crystal; symmetry; case; theory; remark; result
HfZn2; No. 194; V_Zn migration, path: the easiest; ML-r²SCAN on a learned potential's paths; -; diffusion energy barrier 0.65 eV
Bi2Si2O7; No. 12; F-for-O substitution (F_O); ML-r²SCAN with HSE06 band edges; further charges may be stable; (+/0) CTL above the VBM 2.72 eV
Mg2Ni4C; No. 69; -; ML-PBEsol; -; formation energy from the elements -0.13 eV/atom
CsFeCrF6; C2; -; ML-r²SCAN+U; -; electron band mass 15.6 m₀
bilayer KSnPO3Cl(OH); -; -; ML-r²SCAN+rVV10; this method failed a lab check; work of adhesion 0.453 J/m2
AgCd2InS4; No. 121; Cl-for-S substitution (Cl_S), defect formation energy minimized over growth conditions; ML-r²SCAN+rVV10 with HSE06 band edges; further charges may be stable; midgap formation energy 0.47 eV
Pt3Sn (111)/LiGaO2 (100) interface; -; -; ML-r²SCAN+rVV10 with HSE06 band edges; -; n-type Schottky barrier height 2.27 eV
Sr26MnO27(111) slab; No. 225; from the bulk band edges; ML-r2SCAN; -; E_vac − E_VBM 3.02 eV
Zn3FeO4; Cm; -; ML-r²SCAN+U; -; formation energy from the elements -1.62 eV/atom
NaBe2(BO3)Br2; C2; Na migration by the vacancy mechanism, charge: 1, path: the easiest; ML-HSE06 on a learned potential's paths; -; diffusion energy barrier 0.59 eV
Co7NiGa16; No. 225; neutral Ga monovacancy (V_Ga), Ga-rich conditions; ML-r2SCAN; -; formation energy 1.48 eV
amorphous BaO-Ta2O5-TiO2 (18 mol% TiO2 and 12.4 mol% Ta2O5, balance BaO); -; -; ML-r²SCAN+rVV10; a learned potential made the glass; E 49.5 GPa
Cd (0001) [P6_3/mmc] on a La2SiO5 (010) [P2_1/c] substrate; -; -; ML-r²SCAN+rVV10 with HSE06 band edges; this method failed a lab check; n-type Schottky barrier height 2.43 eV
β-(Al0.75In0.25)2O3/β-Al0.5In0.5GaO3 heterostructure, strained to β-Al0.5Ga1.5O3 (001); -; -; an ML model of a dielectric-dependent hybrid with spin–orbit coupling; this method failed a lab check; conduction band offset E_c(second layer) − E_c(first layer) -0.85 eV
crystalline W3Pd on amorphous ZrO2 with 2 O/nm² between them; -; -; ML-r2SCAN; "a learned potential made the glass; this method failed a lab check"; metal gate effective work function 4.16 eV
GaIrSe3(010) slab; No. 11; -; an ML model of the study of adsorption in HSE06+D4 (starting from r²SCAN+rVV10's structures); -; E_ads of CO (HSE06+D4) -1.25 eV
ML WS2/a-Ti0.9Si0.1O1.22N0.52 interface; -; -; ML-r²SCAN with hybrid band edges; "a learned potential made the glass; this method failed a lab check"; conduction band offset (insulator relative to the semiconductor) -0.01 eV
ZnO/InAlN (In fraction 0.3125) heterostructure, strained to Al0.375Ga0.625N (0001); -; -; ML-HSE06 with spin–orbit coupling; this method failed a lab check; conduction band offset E_c(second layer) − E_c(first layer) 0.15 eV
Ni(BF4)F; No. 15; -; ML-r²SCAN+U; -; effective hole mass 14.7 m₀
Y3Zn6Ga7Ge2(02-21) slab; No. 166; -; ML-r2SCAN; -; work function 4.12 eV
Ta (110) [Im-3m] on a Bi2OS2 (001) [P4/nmm] substrate; -; -; ML-r²SCAN+rVV10 with HSE06 band edges; this method failed a lab check; n-type Schottky barrier height -0.41 eV
beta-W; -; platinum dissolved at low concentration; ML-r2SCAN; -; impurity solution energy relative to its pure element -0.06 eV
Al2Rh5Au; Pbam; -; ML-r2SCAN; -; plasma energy 3.88 eV
CuAl2Ge2O6; P-31m; -; ML-HSE06; without LO-TO splitting; maximum zone-center phonon frequency (no LO-TO splitting) 855 cm-1